Formula & Space group & Functional & Result \\
\hline
Li$_{2}$Fe$_{3}$WO$_{8}$ & C2, No. 5 & ML-r²SCAN+U and HSE06 & electronic part of the relative permittivity (ε$_{el}$) 4.98 \\
Bi6FeTi4O18 & Fmm2 & ML-HSE06, on the structure from r²SCAN+U & electronic part of the relative permittivity (ε$_{el}$) 5.73 \\
ZnBeSe2 & Cm & ML-r²SCAN & electronic contribution to the dielectric constant from r2SCAN 5.96 \\
MgMnTi(PO$_{4}$)$_{3}$ & Cc, No. 9 & ML-HSE & electronic part of the relative permittivity (ε$_{el}$) 3.19 \\
ZnGa$_{18}$P$_{18}$S & R3, No. 146 & ML-r²SCANh & electronic part of the relative permittivity (ε$_{el}$) 8.7 \\
SrSn(BO$_{3}$)$_{2}$ & R-3, No. 148 & ML-HSE & electronic part of the relative permittivity (ε$_{el}$) 2.94 \\
Nd6Mn2InSbS14 & P1 & ML-r²SCAN and HSE06 & electronic part of the relative permittivity (ε$_{el}$) 7.35 \\
Y3CuO6 & P-1 & ML-HSE06, on the structure from r²SCAN+U & electronic part of the relative permittivity (ε$_{el}$) 4.57 \\
LiTmSiO$_{4}$ & Pnma, No. 62 & ML-HSE & electronic part of the relative permittivity (ε$_{el}$) 2.92 \\
RbPa2TlI12 & P21 & ML-r²SCAN and r²SCAN+rVV10 & electronic part of the relative permittivity (ε$_{el}$) 4.45 \\
PbMnO(PO4) & C2/c & ML-HSE & electronic part of the relative permittivity (ε$_{el}$) 4.24 \\
Mg7UPaZn4O16 & Cm & ML-r²SCAN & electronic part of the relative permittivity (ε$_{el}$) 3.90 \\
K$_{2}$GeOS$_{2}$ & C2/m, No. 12 & ML-r²SCAN & electronic contribution to the dielectric constant from r2SCAN 3.14 \\
RbScInAgTe$_{4}$ & R-3m, No. 166 & ML-r²SCAN and r²SCAN+rVV10 & electronic part of the relative permittivity (ε$_{el}$) 9.2 \\
BaCu5Ge6(BO3)12 & C2 & ML-r²SCAN & electronic contribution to the dielectric constant from r2SCAN 3.37 \\
Pd$_{2}$As$_{2}$O$_{7}$ & C2/c, No. 15 & ML-HSE & electronic part of the relative permittivity (ε$_{el}$) 3.90 \\
BaW2P2Se2 & Pmm2 & ML-r²SCAN and r²SCAN+rVV10 & electronic part of the relative permittivity (ε$_{el}$) 12.1 \\
Ba$_{3}$Ta$_{4}$O$_{12}$F$_{2}$ & R-3m, No. 166 & ML-HSE & electronic part of the relative permittivity (ε$_{el}$) 3.99 \\
Pb2ScTaO6 & C2/m & ML-r²SCAN & electronic part of the relative permittivity (ε$_{el}$) 6.03 \\
Ag$_{4}$PbP$_{12}$ & P2$_{1}$/c, No. 14 & ML-HSE & electronic part of the relative permittivity (ε$_{el}$) 11.3 \\
InCrSbO$_{6}$ & P-31c, No. 163 & ML-HSE & electronic part of the relative permittivity (ε$_{el}$) 4.87 \\
AlSiAs & R3m & ML-r²SCANh & electronic part of the relative permittivity (ε$_{el}$) 9.3 \\
CoMoN$_{4}$·H$_{2}$N & C2/c, No. 15 & ML-r²SCAN+U and HSE06 & electronic part of the relative permittivity (ε$_{el}$) 6.06 \\
CuZnNi$_{2}$F$_{8}$ & C2/m, No. 12 & ML-HSE & electronic part of the relative permittivity (ε$_{el}$) 2.38 \\
LiYbSi$_{3}$B$_{9}$ & P-1, No. 2 & ML-r²SCAN & electronic contribution to the dielectric constant from r2SCAN 11.8 \\
Cd4BeTe5 & P3m1 & ML-r²SCAN & electronic contribution to the dielectric constant from r2SCAN 7.26 \\
Li$_{3}$Y$_{3}$MgZr$_{3}$S$_{13}$ & P-1, No. 2 & ML-HSE & electronic part of the relative permittivity (ε$_{el}$) 5.76 \\
Al$_{7}$In$_{7}$Sb$_{3}$P$_{11}$ & P2$_{1}$2$_{1}$2, No. 18 & ML-r²SCAN & electronic contribution to the dielectric constant from r2SCAN 9.6 \\
RbOsBr6 & R-3m & ML-HSE & electronic part of the relative permittivity (ε$_{el}$) 4.84 \\
Ba$_{3}$Sc$_{2}$Se$_{6}$ & I4/mmm, No. 139 & ML-HSE & electronic part of the relative permittivity (ε$_{el}$) 5.71 \\
NaLi$_{2}$AsO$_{4}$ & Pmn2$_{1}$, No. 31 & ML-r²SCAN & electronic part of the relative permittivity (ε$_{el}$) 2.55 \\
TaAsO$_{4}$ & Pca2$_{1}$, No. 29 & ML-HSE & electronic part of the relative permittivity (ε$_{el}$) 4.34 \\